Surrogate-model predictions

Q: What does surrogate HSE06 give for Te at a site normally held by O in the first coordination shell of Zn substituting for Ga in monoclinic Ga2O3?
A: The energy released by the reaction Te_O(+4) + Zn_Ga(+1) → Te_O–Zn_Ga(+5) is 2.79 eV.

Q: What does ML-predicted HSE06 give for Ta substituting for W beside an O atom occupying a Se site in 2H-WSe2?
A: The binding energy for O_Se(0) + Ta_W(-1) + h⁺ → O_Se–Ta_W(0) is 0.34 eV.